Estimates, from a fitted model

Columns: ML-estimated bandgap [eV]; ML-estimated Debye temperature [K]; ML-estimated bulk modulus K [GPa]
In4SnSe7 (Pc) = 1.88 173 27
YbCd4Ga3S10 = 2.63 245 53
La0.04Y1.96Si2O7 = 7.09 555 150
Li2EuGe0.9Si0.1S4 = 2.54 302 45
Re0.01Mo0.99Se2 = 1.42 252 46
Tl4GeTe3 = 0.35 122 27
As2Pd3S8 = 1.85 186 18
NaFeBr2.8Cl1.2 = 2.11 150 15
Rb0.04Cs0.96Ag2TeS6 = 2.08 169 21
LiNdSe2 = 2.43 246 43
PbAsS3 = 1.86 188 31
NaAlSiTe4 = 1.91 157 20
SrAg2GeSe4 = 1.38 176 41
KAuN1.6I2.4O12 = 2.80 204 25
BaCaLaSbO6 = 4.17 426 130
SrScTlS3 = 2.06 255 51
Li2PtGe3Se8 = 1.55 199 28
BaBiBSe4 (C2/m) = 1.71 159 24
Ca0.0194Zn0.9506Ga1.98O4 = 4.50 553 190
Si0.01Pb0.99Se = 0.25 163 52
Sr0.4Ca0.6Cl2 = 7.23 246 31
Ca8Al10B12O41 = 6.66 527 90
Rb2NaYI6 = 3.70 119 12
TlIn0.95Ga0.05Te2.04 = 0.76 138 20
CaS3 = 2.41 323 42
Cs0.96Rb0.04SbTe2 = 0.49 128 17
La5B2Mo3N13 = 2.01 393 120
Cd2ZnSi1.2Ge0.8O7 (P-421m) = 4.15 376 120
Eu0.2Ba0.8F2 = 4.80 276 59
BaSc0.99Mn0.01CuS3 = 2.04 311 62
La0.01Y1.99S3 = 2.84 320 77
KSnIrSe4 = 1.17 160 26